{"compound": "orthorhombic YCuS₂(100)/cubic MgSe(100) interface", "method": "ML-r²SCAN+rVV10 with HSE06 band edges", "valence band offset (YCuS₂ relative to MgSe) [eV]": -0.13}
{"compound": "R-3m BaGeF6(01-12) on Fd-3m Ge(100), fit 4", "method": "ML-r²SCAN+rVV10 with HSE06 band edges", "valence band offset (BaGeF₆ relative to Ge) [eV]": -6.51}
{"compound": "intermetallic Mg₃Pt₇", "space_group": "No. 12", "method": "ML-r2SCAN meta-GGA", "plasma frequency ωp [eV]": 3.91}
{"compound": "Al₀.₉₃₇₅Ga₀.₀₆₂₅P₀.₀₆₂₅Sb₀.₉₃₇₅/Al₀.₈₁₂₅Ga₀.₁₈₇₅Sb interface, pseudomorphic on InP₀.₅₆₂₅Sb₀.₄₃₇₅(110)", "method": "ML-HSE06 + spin-orbit coupling", "remark": "this method failed a lab check", "conduction band offset (Al₀.₈₁₂₅Ga₀.₁₈₇₅Sb relative to Al₀.₉₃₇₅Ga₀.₀₆₂₅P₀.₀₆₂₅Sb₀.₉₃₇₅) [eV]": 0.02}
{"compound": "Nb solute in Ti at 800 K", "method": "ML-r2SCAN meta-GGA", "grain boundary segregation free energy [eV]": -0.25}
{"compound": "VZn₃ on top of Ga₂AsSb(110)", "method": "ML-r2SCAN meta-GGA", "specific interface energy γi [J/m²]": 0.87}
{"compound": "Nb₂Be₃Si (niobium beryllium silicide)", "space_group": "No. 166", "system": "(12-38) slab", "method": "ML-r2SCAN meta-GGA", "surface energy per unit area [J/m²]": 2.79}
{"compound": "intermetallic Ag₃AuZn", "space_group": "No. 12", "system": "neutral V_{Au}, Au-rich limit", "method": "ML-r2SCAN meta-GGA", "E_f [eV]": 0.80}
{"compound": "PdCuGe (palladium copper germanide)", "space_group": "No. 47", "method": "ML-DFT (PBEsol)", "compression modulus [GPa]": 153}
{"compound": "Al(110) contact to 1L WSSe (S side down)", "method": "ML-r²SCAN+rVV10", "rigid work of separation [J/m²]": 0.59}
{"compound": "monolayer SnS on Sb(0001)", "method": "ML-r²SCAN+rVV10", "rigid work of separation [J/m²]": 0.35}
{"compound": "Cu₂HgLi₂Se₂Si", "space_group": "No. 12", "method": "ML-r²SCANh", "predicted band gap Eg [eV]": 0.73}
{"compound": "Nb(100) contact to 1L BiOBr", "method": "ML-r²SCAN+rVV10", "rigid work of separation [J/m²]": 0.91}
{"compound": "intermetallic Y₄In₂Ir", "space_group": "No. 166", "method": "ML-r2SCAN meta-GGA", "plasma frequency ωp [eV]": 2.61}
{"compound": "As₂BFrO₇", "space_group": "No. 2", "method": "ML-r2SCAN meta-GGA", "compression modulus [GPa]": 32.9}
{"compound": "Ba4MnRe2O12", "space_group": "R-3m", "method": "ML-r2SCAN meta-GGA", "electron band mass [m₀]": 2.52}
{"compound": "(010)-oriented CaN₈Si₆ surface", "space_group": "No. 44", "method": "ML-r²SCAN+rVV10", "ionization potential [eV]": 5.45}
{"compound": "NNd₃Se₃", "space_group": "No. 62", "method": "ML-r²SCAN+rVV10", "electron band mass [m₀]": 0.53}
{"compound": "trigonal SrZn₂P₂(0001)/tetragonal TlInSe₂(100) interface", "method": "ML-r²SCAN+rVV10 with HSE06 band edges", "valence band offset (SrZn₂P₂ relative to TlInSe₂) [eV]": 0.95}
{"compound": "RbCdInCl4", "space_group": "P21/m", "method": "ML-r²SCAN+U+rVV10", "electron band mass [m₀]": 0.89}
{"compound": "intermetallic Sc₈CuAg₂", "space_group": "No. 12", "method": "ML-PBEsol + spin-orbit coupling", "room-temperature resistivity [μΩ-cm]": 124}
{"compound": "non-crystalline B₃₁.₃Mg₁₉.₂O₁₆.₃N₃₃.₂", "method": "ML-r²SCAN with HSE06's shift", "remark": "a learned potential made the glass; this method failed a lab check", "predicted Tauc bandgap Eg [eV]": 4.55}
{"compound": "intermetallic Gd₂YSc₁₈Cu₃", "space_group": "No. 65", "method": "ML-r2SCAN meta-GGA", "predicted band gap Eg [eV]": 0.00}
{"compound": "Ac₅In₂BiTe₃ (actinium indium bismuth telluride)", "space_group": "No. 140", "method": "ML-r2SCAN meta-GGA", "plasma frequency ωp [eV]": 1.72}
{"compound": "Rb₂WO₄ (rubidium tungsten oxide)", "space_group": "No. 12", "system": "Nb_{W}", "method": "ML-HSE06 hybrid DFT", "remark": "further charges may be stable", "(1+/0) charge transition level above the VBM [eV]": 1.11}
{"compound": "B₈CaO₁₆Sr₃", "space_group": "No. 3", "method": "ML-r2SCAN meta-GGA", "formation energy from the elements [eV atom⁻¹]": -2.91}
{"compound": "In₅OP₄", "space_group": "No. 146", "method": "ML-r²SCAN+rVV10", "plasma frequency ωp [eV]": 2.29}
{"compound": "MoS2", "space_group": "Pbca", "system": "Br on S's site, in the growth that favours it most", "method": "ML-r²SCAN+rVV10 with HSE06 band edges", "remark": "further charges may be stable", "defect formation enthalpy with the Fermi energy at midgap [eV]": 1.47}
{"compound": "Sr4MnTe2O10", "space_group": "Aea2", "system": "(010) surface", "method": "ML-RPBE", "CH₃ adsorption energy (RPBE) [eV]": 0.69}
{"compound": "IrLaPRhSn", "space_group": "No. 129", "method": "ML-HSE06 hybrid DFT", "predicted band gap Eg [eV]": 0.00}
{"compound": "Br₄Cl₆I₈In₆Zr₃", "space_group": "No. 71", "method": "ML-r²SCAN+rVV10", "hole effective mass mp* [m₀]": 1.14}
{"compound": "bilayer TiAs2", "method": "ML-r²SCAN+rVV10", "remark": "this method failed a lab check", "separation energy per unit area [J/m²]": 0.433}